| Formula | Space group | Functional | Interband ε2 (1.5 eV) |
|---|---|---|---|
| Al3 Ba2 Mo1 | #71 | ML-r2SCAN meta-GGA | 15.2 |
| NiSc2Sb6 | P-31m | ML-r2SCAN meta-GGA | 34.0 |
| Co1 Mg2 Y2 | #123 | ML-r2SCAN meta-GGA | 21.6 |
| Co3 Ge1 Sn5 | #12 | ML-r2SCAN meta-GGA | 29.3 |
| Ca1 Co2 Sn2 | #12 | ML-r2SCAN meta-GGA | 19.4 |
| Ga3 Nb2 Rh1 | #69 | ML-r2SCAN meta-GGA | 28.0 |
| As3 Hf4 Zn1 | #123 | ML-r2SCAN meta-GGA | 20.9 |
| YFe5Ge2 | Immm | ML-r2SCAN meta-GGA | 26.2 |